A fitted model's guesses

amorphous Ta2O5/Al2O3-doped HfO2 (10.2 mol% Ta2O5 and 9.6 mol% Al2O3) was studied in ML-r2SCAN+rVV10 (remark: a learned potential made the glass), where its ρ equals 8.49 g/cm³.
Within ML-r2SCAN+rVV10, amorphous Sc58Zr42 oxynitride with 42% N (remark: a learned potential made the glass) is found to have a ρ of 4.66 g/cm³.